Crystal; Theory; Remark; Electron barrier [eV]
C49 zirconium disilicide (001)/orthorhombic Si₂CN₄(100) stack; ML-r²SCAN+rVV10 with HSE06 band edges; this method failed a lab check; 3.1
cubic PtSn₂(110)/tetragonal zinc germanium arsenide (110) stack; ML-r²SCAN+rVV10 with HSE06 band edges; this method failed a lab check; 0.6
Fm-3m Ir(110) on I41/amd ScVO4(110); ML-r²SCAN+rVV10 with HSE06 band edges; this method failed a lab check; 0.6
I4/mcm W2B(001) on F-43m BAs(110); ML-r²SCAN+rVV10 with HSE06 band edges; this method failed a lab check; 1.2
MoSi2-type TaNi₂(001)/rhombohedral bismuth telluride (0001) stack; ML-r²SCAN+rVV10 with HSE06 band edges; this method failed a lab check; -0.6
L12 HfIr₃(100)/cubic rubidium oxide (111) stack; ML-r²SCAN+rVV10 with HSE06 band edges; this method failed a lab check; 2.0
tetragonal tantalum arsenide (101)/rhombohedral germanium telluride (112̄0) stack; ML-r²SCAN+rVV10 with HSE06 band edges; this method failed a lab check; 0.6
cubic scandium trialuminide (110)/cubic zinc gallate (100) stack, coincidence cell 2; ML-r²SCAN+rVV10 with HSE06 band edges; this method failed a lab check; 0.5
cubic scandium trialuminide (111)/cubic MgSe₂(100) stack; ML-r²SCAN+rVV10 with HSE06 band edges; this method failed a lab check; 1.7
fcc silver(110)/rhombohedral indium monoselenide (0001) stack; ML-r²SCAN+rVV10 with HSE06 band edges; this method failed a lab check; -0.3
tetragonal CoPt(101)/silica(101) (I4̄2d) stack; ML-r²SCAN+rVV10 with HSE06 band edges; this method failed a lab check; 3.6
tetragonal Ta₄N₅(100)/tetragonal zinc fluoride (101) stack; ML-r²SCAN+rVV10 with HSE06 band edges; this method failed a lab check; 0.9
rhombohedral nickel subsulfide (011̄2)/rock-salt sodium hydride (100) stack, coincidence cell 2; ML-r²SCAN+rVV10 with HSE06 band edges; this method failed a lab check; 1.9
orthorhombic scandium monogermanide (111)/cubic zinc sulfide (110) stack; ML-r²SCAN+rVV10 with HSE06 band edges; this method failed a lab check; 1.2
Pnma Cr3C2(001) on P63mc ZnO(11-20); ML-r²SCAN+rVV10 with HSE06 band edges; this method failed a lab check; -0.1
B2 TiTc(111)/hexagonal lithium phosphide (0001) stack; ML-r²SCAN+rVV10 with HSE06 band edges; this method failed a lab check; -0.2
rhombohedral PdCoO₂(011̄2)/trigonal CaZn₂P₂(0001) stack; ML-r²SCAN+rVV10 with HSE06 band edges; this method failed a lab check; 1.1
hexagonal hafnium diboride (101̄1)/cubic strontium oxide (100) stack; ML-r²SCAN+rVV10 with HSE06 band edges; this method failed a lab check; 1.4
hexagonal magnesium(0001)/orthorhombic Bi₂TeO₆(110) stack; ML-r²SCAN+rVV10 with HSE06 band edges; this method failed a lab check; -0.2
hcp thallium(0001)/orthorhombic barium germanate (001) stack; ML-r²SCAN+rVV10 with HSE06 band edges; this method failed a lab check; 1.4
rhombohedral PtTe(0001)/tetragonal Bi₂OS₂(001) stack; ML-r²SCAN+rVV10 with HSE06 band edges; this method failed a lab check; 0.1
L21 Co₂MnAl(100)/tetragonal lanthanum oxychloride (001) stack; ML-r²SCAN+rVV10 with HSE06 band edges; this method failed a lab check; 1.5
Pm-3m LuMg(100) on R-3m Bi2Te3(0001); ML-r²SCAN+rVV10 with HSE06 band edges; this method failed a lab check; -0.5
orthorhombic Ta₃S₂(010)/antifluorite lithium oxide (111) stack, coincidence cell 2; ML-r²SCAN+rVV10 with HSE06 band edges; this method failed a lab check; 5.5
bcc sodium(110)/tetragonal silver gallium sulfide (101) stack; ML-r²SCAN+rVV10 with HSE06 band edges; this method failed a lab check; 0.4
fcc palladium(100)/hexagonal lead iodide (0001) [4H polytype] stack; ML-r²SCAN+rVV10 with HSE06 band edges; this method failed a lab check; 0.4
fcc silver(110)/β-ThCl₄(101) stack; ML-r²SCAN+rVV10 with HSE06 band edges; this method failed a lab check; 0.9
cubic LuPd(110)/tetragonal hafnium oxide (001) stack; ML-r²SCAN+rVV10 with HSE06 band edges; this method failed a lab check; 1.3
I41/amd YSi2(001) on P63mc InN(10-10); ML-r²SCAN+rVV10 with HSE06 band edges; this method failed a lab check; -0.8
hexagonal niobium nitride (101̄0)/hexagonal aluminum nitride (0001)A stack, coincidence cell 3; ML-r²SCAN+rVV10 with HSE06 band edges; this method failed a lab check; 3.0
hexagonal hafnium diboride (101̄1)/hexagonal aluminum nitride (101̄0) stack, coincidence cell 2; ML-r²SCAN+rVV10 with HSE06 band edges; this method failed a lab check; 2.5
cubic FeCo(110)/orthorhombic disilicon dinitride oxide (010) stack; ML-r²SCAN+rVV10 with HSE06 band edges; this method failed a lab check; 4.0